Learned estimates of DFT results for known or invented materials (not simulated directly)

Calculations on C13H13N3OS (P2_1, #4) with ML-r2SCAN+rVV10 yield an effective mass of a hole (m*h) of 9 m_0. Calculations on the neutral sulfur vacancy in Mg2HgS3 (C2/m, #12) (sulfur-rich environment) with ML-r2SCAN+rVV10 yield a defect formation enthalpy ΔHf of 1.6 eV. Calculations on Zr5Pb2B8 (R-3m, #166) with ML-GGA-PBEsol yield an electrical resistivity at 300 K of 18 micro-ohm cm. With ML-r2SCAN+rVV10, we obtain for amorphous Sn45H37C18 at 1.749 g/cm³ (remark: a learned potential made the glass) a ΔEf of 0.1 eV per atom. With ML-r2SCAN+rVV10 with HSE06 band edges, we obtain for I on Te's site in K2BaPaTe4 (P2/m) (in the growth that favours it most) (remark: further charges may be stable) a defect formation energy E^f for a mid-gap Fermi level of 0.4 eV. Calculations on amorphous Co84P16 with ML-r²SCAN (remark: a learned potential made the glass) yield a mass density of 8.3 g/cm^3. With ML-r2SCAN+rVV10, we obtain for amorphous 79SnO2·13ZnO·8SiO2 (remark: a learned potential made the glass) a ΔEf of -1.8 eV per atom. Calculations on an interstitial hydrogen atom in DyZnAsO (P6_3mc, #186) with an ML model of the study of a defect (r2SCAN, against HSE06's band edges) (remark: further charges may be stable) yield an E_form (mid-gap Fermi level, growth conditions favoring the defect) of 1.0 eV. Calculations on the ZrO2 (001) surface (Pbcn, #60) (from the bulk band edges) with ML-r²SCAN yield an ionization energy of 7.9 eV. Calculations on Ag(BrO2)F2 (Cmcm, #63) with ML-r²SCAN yield an effective mass of a hole (m*h) of 2.1 m_0. Calculations on BaMgZnPdRh2 (R3m, #160) with ML-r²SCAN yield an estimated bandgap of 0.0 eV. With ML-r²SCAN, we obtain for the RhGaTe (001) surface (Pbca, #61) an ionization energy of 5.0 eV. With ML-optB86b-vdW, we obtain for Ce3O2 (Cmcm, #63) an E_f of -2.3 eV per atom. With ML-r2SCAN+rVV10, we obtain for a film of La (111) on rhombohedral MoB2-type MoB2 (01−12) (remark: this method failed a lab check) a work of separation (WoS) of 3.4 J/m2. With ML-r2SCAN+rVV10, we obtain for the PdSe5 (100) surface (P2/m, #10) a specific surface energy of 0.2 J/m2. With ML-r2SCAN with HSE06 band edges, we obtain for a HfW2/H-terminated diamond (111) Schottky junction (remark: this method failed a lab check) a Schottky barrier height for electrons of 4.4 eV.